Machine-learning estimates for known or invented materials:

With ML-r2SCAN meta-GGA, we obtain for amorphous SiAlZrOx (Si:Al:Zr = 65:22:13) (remark: a learned potential made the glass) a static dielectric constant of 5.65.